Approximate values from a learned model for possibly hypothetical materials:

We ran ML-DFT (r2SCAN) on Cu₂O₉P₃ (130) in Cmcm, orthorhombic and found that its surface energy is 0.45 J/m2.